ML-DFT-r2SCAN gives crystalline NbZrN₂/a-SiO₂ (remark: a learned potential made the glass) an ideal work of separation with unrelaxed surfaces of 0.79 J m⁻².

ML-DFT-r2SCAN gives Co3Pb on amorphous ZrO2 with 7 O/nm² between them (remark: a learned potential made the glass) an ideal work of separation with unrelaxed surfaces of 1.91 J m⁻².